According to ML-r²SCAN+rVV10 with HSE06 band edges, TiSi2(111) (Fddd) on top of BaSnO3(100) (remark: this method failed a lab check) has an n-SBH of -0.4 eV.
According to ML-r²SCAN+rVV10 with HSE06 band edges, Fm-3m Ag(111) on Pm-3m BaZrO3(100) (remark: this method failed a lab check) has an n-SBH of 1.5 eV.